{"formula": "amorphous Ge14Se49Te37", "xc": "ML-r2SCAN+D3", "remark": "a learned potential made the glass", "estimated gap without tail states [eV]": 1.2}
{"formula": "GeSb2O7", "sg": "P21/c", "case": "at 300 K", "xc": "ML-r2SCAN meta-GGA", "isotopically pure lattice thermal conductivity [W/(m K)]": 14}
{"formula": "PtTe/1L MoSi2N4 contact", "xc": "ML-r2SCAN+rVV10 with HSE06 band edges", "remark": "this method failed a lab check", "electron barrier [eV]": 1.1}
{"formula": "monoclinic Sr4TiN4(10-1) surface", "sg": "P21/c, No. 14", "xc": "ML-r2SCAN meta-GGA", "surface energy [J/m2]": 0.9}
{"formula": "tetragonal MoFe5Ge4", "sg": "P4/mmm, No. 123", "xc": "ML-r2SCAN meta-GGA", "plasma frequency [eV]": 2.7}
{"formula": "tetragonal Ba2BiTaO6(101) surface", "sg": "I4/mmm, No. 139", "case": "from the bulk band edges", "xc": "ML-r2SCAN+U", "ionization energy [eV]": 3.4}
{"formula": "tetragonal KLaW2O8 (potassium lanthanum tungstate)", "sg": "I-4, No. 82", "case": "(106) slab", "xc": "ML-r2SCAN+U", "ionization energy [eV]": 7.2}
{"formula": "HgZnSe (Hg content 31.25%)/ZnTe heterostructure, strained to ZnS (001)", "xc": "ML-HSE06 + spin-orbit coupling", "remark": "this method failed a lab check", "electron barrier from the first layer into the second [eV]": 0.8}